Approximate values: calculated results with some random noise added.

The approximate r2SCAN prediction for the binding energy of the complex (positive = bound) for (Mg_Hf-Ti_Hf)^-4 from Mg_Hf^-2 + Ti_Hf^-2 of Mg substituting for Hf adjacent to Ti substituting for Hf in monoclinic hafnium oxide (#14) (remark: Mg_Hf–Ti_Hf(-4) may not be converged) is -0.59 eV.
For Fe substituting for Ti adjacent to an O vacancy defect in antiferrodistortive strontium titanate (remark: sensitive to the host's soft mode; the perfect host can distort, which the reference lacks), the binding energy of the complex (positive = bound) for (Fe_Ti-Vac_O)^+4 from Fe_Ti^+1 + Vac_O^+2 + h⁺ expected from approximate HSE06 is about 0.0 eV.
If approximate HSE06 is used for F on C's site next to interstitial F in 4H-SiC (P63mc), the resulting binding energy of the complex (positive = bound) for Fermi energy at mid-gap is about 3.87 eV.
According to approximate HSE06, the binding energy of the complex (positive = bound) for Fermi energy at the conduction band edge for Be substituting for Ga adjacent to Si substituting for As in cubic gallium arsenide equals about -0.48 eV.
This section concerns Be substituting for Ga adjacent to F substituting for N in wurtzite gallium nitride (#186), whose binding energy of the complex (positive = bound) for (Be_Ga-F_N)^-1 from Be_Ga^-1 + F_N^0 in approximate HSE06 is 1.12 eV.
The binding energy of the complex (positive = bound) for (Ga_As-Se_As)^0 from Ga_As^-1 + Se_As^+1 that approximate HSE06 assigns to antisite Ga on the As sublattice adjacent to Se substituting for As in cubic gallium arsenide is about 0.53 eV.
Approximate r2SCAN puts the binding energy of the complex (positive = bound) for (Al_Ge-F_O)^0 from Al_Ge^-1 + F_O^+1 for Al substituting for Ge adjacent to F substituting for O in rutile germanium dioxide at 0.56 eV.
For the binding energy of the complex (positive = bound) for (Ti_Si-H_i)^+1 from Ti_Si^0 + H_i^+1 of Ti substituting for Si adjacent to H at an interstitial site in β-silicon nitride, approximate r2SCAN yields about -0.03 eV.
Approximate HSE06 | P on Si's site next to Ti on Si's site in 4H-SiC (P63mc) | binding energy of the complex (positive = bound) for Fermi energy at mid-gap | -0.28 eV
Our approximate HSE06 estimate of the binding energy of the complex (positive = bound) for (La_Ca-Vac_F)^-1 from La_Ca^0 + Vac_F^-1 for La on Ca's site next to a vacancy of F in CaF2 (Fm-3m) is about 0.6 eV.
The entry for C on Si's site next to Ti on Si's site in 4H-SiC (P63mc) records the approximate HSE06 binding energy of the complex (positive = bound) for Fermi energy at mid-gap as -0.04 eV.
The predicted binding energy of the complex (positive = bound) for (Sr_Hf-Ti_Hf)^-3 from Sr_Hf^-2 + Ti_Hf^-1 for Sr on Hf's site next to Ti on Hf's site in monoclinic HfO2 (P21/c), using approximate HSE06, is -0.18 eV.
Q: What is the approximate PBE0 binding energy of the complex (positive = bound) for (Vac_O-Vac_O)^+1 from Vac_O^0 + Vac_O^+1 for an O vacancy defect adjacent to an O vacancy defect in baddeleyite (zirconia)? A: about 0.14 eV.
The short answer is that the approximate HSE06 binding energy of the complex (positive = bound) for Fermi energy at the valence band edge for In substituting for Ga adjacent to Te substituting for As in zinc-blende gallium arsenide is about -0.1 eV.
Turning to C substituting for O adjacent to Zn substituting for Ga in beta-gallium oxide (remark: the host may rearrange around C_O–Zn_Ga(+5); C_O–Zn_Ga(+5) may not be converged; C_O(+5) may not be converged), the approximate HSE06 binding energy of the complex (positive = bound) for Fermi level at the host's own trapped hole's level amounts to 3.8 eV.
For S substituting for C adjacent to a C interstitial in 4H-silicon carbide (#186) (remark: S_C–C_i(-1) has rearranged away from the named sites), the approximate HSE06 binding energy of the complex (positive = bound) for Fermi energy at the conduction band edge is about 2.15 eV.
Approximate r2SCAN puts the binding energy of the complex (positive = bound) for (S_O-K_i)^+1 from S_O^0 + K_i^+1 for S substituting for O adjacent to K at an interstitial site in alpha-quartz silica (#154) (remark: S_O–K_i(+1) is lower with its parts further apart) at -0.08 eV.
